Machine-learning estimates, not calculations

compound & theory & remark & work of separation [J/m²] \\
\hline
Hf$_{3}$Te$_{2}$(001) [I4/mmm]/AlGaAs$_{2}$(112) [P$\bar{4}$m2] [zincblende (110)] & estimated r2SCAN+rVV10 & this method failed a lab check: work of separation & 0.28 \\